Crystal, Symmetry, Functional, Cell volume per atom [Å³ per atom]
intermetallic Nb₅Mn₆Cu, Immm, ML-r2SCAN meta-GGA, 15
Co3Ge2, R-3m, ML-r2SCAN meta-GGA, 13
La₂GeS₅, C2/m, ML-r²SCAN+rVV10, 25
Sr₃CaB₄C₄F₄, Pm, ML-r2SCAN meta-GGA, 13
ytterbium scandium tungsten oxide (YbSc₇W₄O₂₈), P1, ML-r2SCAN meta-GGA, 12
intermetallic Y₃FeAu₈, R3̄m, ML-r2SCAN meta-GGA, 20
SnVTe4, C2/m, ML-r²SCAN+rVV10, 29
radium uranium titanium oxide (RaUTiO₆), P3m1, ML-r2SCAN meta-GGA, 16